Estimates, from a fitted model

# ML-estimated thermal conductivity [W/(m K)]; ML-estimated bulk modulus [GPa]
KLu(MoS4)2 = 1.68 21.9
Ti1.007S1.99Se0.01 = 5.6 45.2
InSnSe3 = 0.91 33.9
CsCr1.44Sn0.56Se4 = 0.73 26.0
BiAsS4 [Ibca] = 1.14 28.2
Se5Ti = 1.58 25.8
IrCO3 = 13.3 136
AuIO = 1.31 35.1